# ML estimates for real and hypothetical materials

CdNiLiSiTe4 in Pc, No. 7 by ML-HSE06+D3 => estimated band gap 1.46 eV
strontium chromium oxide (SrCr2O4) in Pnma, No. 62, O-on-Cr antisite defect by ML-DFT-HSE06 (remark: further charges may be stable) => transition level above valence band (+1/0) 1.13 eV
La2Cu3P4Pd4 in P3 by ML-DFT-r2SCAN => plasma frequency 2.85 eV
zirconium tin oxide (ZrSn4O10) in P-1, No. 2, (112)-oriented surface by ML-DFT-r2SCAN => ionization energy 7.58 eV
Ca5Ni2O2 in Imma, (001) surface by ML-DFT-r2SCAN => work function 2.58 eV
strontium niobium tungsten oxide (Sr2NbWO6) in Fm-3m, No. 225, Nb_W + W_Nb antisite pair, charge: 0 by ML-r2SCAN+U => energy to exchange two nearby atoms 1.03 eV
barium gold indium oxide (Ba6AuIn7O16) in I-42d, No. 122, (110)-oriented surface by ML-DFT-r2SCAN => ionization energy 4.31 eV
LaNi2Cd in Pba2, (010) surface by ML-DFT-r2SCAN => work function 3.37 eV
Y5Au4Sc intermetallic in P4/mmm, No. 123 by ML-DFT-r2SCAN => bulk modulus 80 GPa
Li3C2I in R3m, No. 160 by ML-DFT-r2SCAN (remark: without LO-TO splitting) => top optical phonon 1729 cm-1
Th2Cu3 in P42/nmc by ML-DFT-r2SCAN => bulk modulus 93 GPa
P63/mmc NiAs(10-10) on Fm-3m HfO2(110) by ML-r2SCAN+rVV10 with HSE06 band edges (remark: this method failed a lab check) => electron barrier 2.27 eV